- Ga₂AsP (112) [zincblende (110)] on PbTe (100): ML-r2SCAN+rVV10 with HSE06 band edges valence offset (film less substrate) -0.08 eV